Surrogate-model predictions

Formula	Theory	Remark	Work of separation [J/m²]
FeB-type ZrGe (001) deposited on cubic Co2MnSi (111)	ML-predicted r²SCAN+rVV10	-	4.1
anti-ThCr2Si2-type Gd2BiO2 (101) deposited on cubic ZrB12 (100)	ML-predicted r²SCAN+rVV10	-	2
fcc Pd (110) deposited on α-SrUO4 (01-12)	ML-predicted r²SCAN+rVV10	this method failed a lab check: work of separation	1.3
I41md NbP(001) on P4/mmm NbIr(101)	ML-predicted r²SCAN+rVV10	-	4.3
fcc Rh (100) deposited on rutile IrO2 (100)	ML-predicted r²SCAN+rVV10	-	3.4
cubic KZnF3 (110) deposited on tetragonal AgAlS2 (101)	ML-predicted r²SCAN+rVV10	-	1.1
Fm-3m Ni(111) on Fd-3m MgCu2(100)	ML-predicted r²SCAN+rVV10	-	3.1
hexagonal Be (0001) deposited on AlB2-type YSi2 (10-11)	ML-predicted r²SCAN+rVV10	-	1.9
cubic LaRu2 (110) deposited on cubic CoSi2 (110)	ML-predicted r²SCAN+rVV10	-	4.1
orthorhombic Nb5B6 (010) deposited on tetragonal YB4 (001)	ML-predicted r²SCAN+rVV10	-	5.2
Pbam Ru5Si3(010) on Fm-3m PbS(111)	ML-predicted r²SCAN+rVV10	this method failed a lab check: work of separation	1.4
fluorite-type NiSi2 (110) deposited on cubic NaF (100)	ML-predicted r²SCAN+rVV10	this method failed a lab check: work of separation	0.3